Calculated results with some random noise added

| crystal | symmetry | system | functional | remark | result |
|---|---|---|---|---|---|
| A-lanthana | - | Si-for-La substitution next to an Al-for-La substitution | approximate HSE | - | E(+/-) - E_VBM 4.3 eV |
| diamond cubic silicon | - | substitutional Zn impurity next to a substitutional Sn impurity | approximate HSE | - | E(-/2-) - E_VBM 1.14 eV |
| diamond (carbon) | - | C self-interstitial next to a substitutional Be impurity | approximate HSE | Be_C–C_i(+2) has rearranged away from the named sites; Be_C–C_i(0) has rearranged away from the named sites | E(2+/0) - E_VBM 2.78 eV |
| bixbyite yttria | - | N-for-O substitution next to a Ca-for-Y substitution | approximate HSE | - | binding energy E_b for neutral defects (isolated defects minus complex) 1.85 eV |
| low quartz (silicon dioxide) | - | interstitial H next to interstitial F | approximate HSE | F_i can rearrange into a lower defect | binding energy E_b for neutral defects (isolated defects minus complex) 6 eV |
| alpha-aluminum oxide | - | vacant Al site next to a Si-for-Al substitution | approximate HSE | Si_Al–v_Al(+3) can rearrange into a lower defect; the host may rearrange around Si_Al–v_Al(+3); Si_Al–v_Al can rearrange into a lower defect; v_Al(+2) can rearrange into a lower defect; the host may rearrange around v_Al(+2); v_Al can rearrange into a lower defect | binding energy E_b for (Si_Al-Va_Al) (q = +3) from Si_Al (q = +1) + Va_Al (q = +2) (isolated defects minus complex) -0.12 eV |
| wurtzite aluminum nitride | - | Si interstitial migration, neutral | approximate HSE | - | migration barrier in the (0 0 1) plane 0.75 eV |
| h-boron nitride | #194 | Si-for-B substitution next to a N antisite on the B site | approximate HSE | - | binding energy E_b for (N_B-Si_B) (q = +1) from N_B (q = 0) + Si_B (q = +1) (isolated defects minus complex) 0.1 eV |
| HfO2 | Pca21 | Ti on Hf's site next to interstitial H | approximate HSE | some electrons of Ti_Hf–H_i(-6) may be the host's own; Ti_Hf–H_i(-6) may not be converged | binding energy E_b for (Ti_Hf-Hᵢ) (q = -6) from Ti_Hf (q = -2) + Hᵢ (q = -1) + 3 e⁻ (isolated defects minus complex) 0.17 eV |
| 2H-tungsten diselenide | #194 | vacant W site next to a Nb-for-W substitution | approximate HSE | - | binding energy E_b for (Nb_W-Va_W) (q = -2) from Nb_W (q = -1) + Va_W (q = -1) (isolated defects minus complex) -0.69 eV |
| Ge | Fd-3m | O migration by the vacancy mechanism, diamond-cubic, on Ge's site, paired with a vacancy of Ge, charge 0 | approximate r²SCAN | At the lowest form or the saddle a carrier is only weakly bound, and spreads over much of the supercell | migration barrier for 3D percolation 1.28 eV |
| monoclinic ordered Hf₀.₅Zr₀.₅O₂ | #7 | Y-for-Zr substitution next to a La-for-Zr substitution, ordered alloy phase | approximate HSE | - | E(0/2-) - E_VBM 1.08 eV |
| zinc-blende ZnTe | - | Zn-vacancy-assisted migration of Zn-site Cd, -2 charge state | approximate r²SCAN | - | migration barrier for 3D percolation 1.6 eV |
| wurtzite GaN | P63mc | Cd on Ga's site next to S on N's site | approximate HSE | - | binding energy E_b for (Cd_Ga-S_N) (q = 0) from Cd_Ga (q = -1) + S_N (q = +1) (isolated defects minus complex) 0.76 eV |
| β-Ga2O3 | C2/m | In on Ga's site next to Li on Ga's site | approximate HSE | the host may rearrange around In_Ga–Li_Ga(+1) | E(+/0) - E_VBM 0.68 eV |
| 4H-silicon carbide | - | P-for-C substitution next to an As-for-Si substitution | approximate HSE | As_Si–P_C(+2) can rearrange into a lower defect; As_Si–P_C(0) can rearrange into a lower defect | E(2+/0) - E_VBM 2.09 eV |
| rutile GeO2 | P42/mnm | Sb on Ge's site next to Sb on Ge's site | approximate HSE | - | binding energy E_b for (Sb_Ge-Sb_Ge) (q = +2) from Sb_Ge (q = +1) + Sb_Ge (q = +1) (isolated defects minus complex) -0.37 eV |
| baddeleyite (zirconium dioxide) | - | interstitial F next to a Ca-for-Zr substitution | approximate HSE | Ca_Zr–F_i(-1) can rearrange into a lower defect; the host may rearrange around Ca_Zr–F_i(-1); Ca_Zr–F_i can rearrange into a lower defect | E(-/3-) - E_VBM 1.84 eV |
| cuprite copper(I) oxide | - | interstitial H next to a Mg-for-Cu substitution | approximate HSE | the host may rearrange around Mg_Cu–H_i(+1); the host may rearrange around Mg_Cu–H_i(0) | E(+/0) - E_VBM 0.92 eV |
| cubic gallium(III) arsenide | - | Cu-for-Ga substitution next to a Be-for-Ga substitution | approximate HSE | - | binding energy E_b for (Be_Ga-Cu_Ga) (q = -1) from Be_Ga (q = -1) + Cu_Ga (q = 0) (isolated defects minus complex) -0.18 eV |
| MgO | Fm-3m | Sn migration by the interstitial mechanism, rock-salt, charge +2 | approximate r²SCAN | - | migration barrier for 3D percolation 1.61 eV |
| SnO | P4/nmm | Fe migration by the interstitial mechanism, tetragonal, charge +1, unpaired electrons: 3 | approximate r²SCAN | - | migration barrier in the (0 0 1) plane 0.56 eV |
| CuAu-I ordered In₀.₅Ga₀.₅As | - | interstitial H next to a Te-for-As substitution, ordered alloy phase | approximate HSE | - | binding energy E_b for (Te_As-Hᵢ) (q = +2) from Te_As (q = +1) + Hᵢ (q = +1) (isolated defects minus complex) -0.74 eV |
| wurtzite ZnO | P63mc | F on O's site next to N on O's site | approximate HSE | - | binding energy E_b for neutral defects (isolated defects minus complex) 2.3 eV |
| beta-silicon nitride | - | Ti-for-Si substitution next to a B-for-Si substitution | approximate HSE | - | E(-/2-) - E_VBM 3.79 eV |
| zinc-blende InP | F-43m | Mg on In's site next to Se on P's site | approximate HSE | - | binding energy E_b for p-type limit, E_F = E_v (isolated defects minus complex) 0.66 eV |
| monoclinic InGaZnO₄ (IGZO) | #10 | N-for-O substitution next to a N-for-O substitution, ordered alloy phase | approximate HSE | N_O–N_O(+3) may not be converged | binding energy E_b for E_F = E_v + E_g/2 (isolated defects minus complex) 1.34 eV |
| HfSiO4 | I41/amd | Y on Hf's site next to interstitial H | approximate HSE | - | binding energy E_b for (Y_Hf-Hᵢ) (q = 0) from Y_Hf (q = -1) + Hᵢ (q = +1) (isolated defects minus complex) 0.33 eV |